Compound & Space group & Method & Hole mass [m_e] \\
\hline
Cs2WS4 & Cmce & ML-r²SCAN+rVV10 & 2.10 \\